Calculated results with some random noise added

{"formula": "monoclinic hafnia", "case": "complex of a Ba-on-Hf substitution and a Ca-on-Hf substitution", "xc": "approximate HSE06 hybrid DFT", "remark": "the host may rearrange around Ba_Hf–Ca_Hf(-2)", "transition level (2-/4-) above Ev [eV]": 2.2}
{"formula": "4H-silicon carbide", "sg": "P6₃mc, No. 186", "case": "complex of a Sc-on-Si substitution and the C self-interstitial", "xc": "approximate HSE06 hybrid DFT", "donor level (+/0) above Ev [eV]": 1.36}